# A fitted model's guesses

ML-r2SCAN+U run on orthorhombic V3O2H5 (Immm) finished: elastic constant (C33) = 203 GPa
ML-r2SCAN meta-GGA run on tetragonal Y2Au2Al (P4/mbm) finished: elastic constant (C33) = 113 GPa
ML-r2SCAN meta-GGA run on monoclinic Ba2Al3O8 (C2/m) finished: elastic constant (C33) = 160 GPa
ML-r2SCAN meta-GGA run on LaPdF6 (P-1) finished: elastic constant (C33) = 94 GPa
ML-r2SCAN+rVV10 run on orthorhombic ZrAs2S7 (Fddd) finished: elastic constant (C33) = 43 GPa
ML-r2SCAN+rVV10 run on monoclinic Fe2IrSbN (Pm) finished: elastic constant (C33) = 228 GPa
ML-r2SCAN meta-GGA run on Y2Mg (I4/mmm) finished: elastic constant (C33) = 52 GPa
ML-r2SCAN+rVV10 run on Ge3Te2Se (Immm) finished: elastic constant (C33) = 107 GPa
ML-r2SCAN meta-GGA run on BeSc4Al8 (I4/mmm) finished: elastic constant (C33) = 171 GPa
ML-r2SCAN meta-GGA run on trigonal Sc2V2GaSi2 (P-3) finished: elastic constant (C33) = 202 GPa
ML-r2SCAN meta-GGA run on MoNi5 (Cmmm) finished: elastic constant (C33) = 327 GPa
ML-r2SCAN meta-GGA run on trigonal ScPt6Ge4 (P3m1) finished: elastic constant (C33) = 228 GPa
ML-r2SCAN meta-GGA run on tetragonal MnFeGe2 (P4/mmm) finished: elastic constant (C33) = 195 GPa
ML-r2SCAN meta-GGA run on ScTlO3 (R-3) finished: elastic constant (C33) = 206 GPa
ML-r2SCAN+rVV10 run on tetragonal Mg4SbSc3 (I4/mmm) finished: elastic constant (C33) = 77 GPa
ML-r2SCAN meta-GGA run on monoclinic La4Ir2Sn5 (C2/m) finished: elastic constant (C33) = 116 GPa
ML-r2SCAN+rVV10 run on triclinic C7H13ClSn2O (P-1) finished: elastic constant (C33) = 14 GPa
ML-r2SCAN meta-GGA run on Ba4MnHgB4O12 (P42/nnm) finished: elastic constant (C33) = 124 GPa
ML-r2SCAN meta-GGA run on LaPdB4 (P3m1) finished: elastic constant (C33) = 351 GPa
ML-r2SCAN meta-GGA run on rhombohedral Mg2In3Ta (R-3m) finished: elastic constant (C33) = 124 GPa
ML-r2SCAN meta-GGA run on rhombohedral Mg2CoIn3S8 (R-3m) finished: elastic constant (C33) = 136 GPa
ML-r2SCAN meta-GGA run on trigonal SNi6Al6 (P-3) finished: elastic constant (C33) = 255 GPa
ML-r2SCAN meta-GGA run on Sr6Zn4In26Ga3Ag (P-6m2) finished: elastic constant (C33) = 64 GPa
ML-r2SCAN+rVV10 run on rhombohedral cadmium dichloride (R-3m) finished: elastic constant (C33) = 22 GPa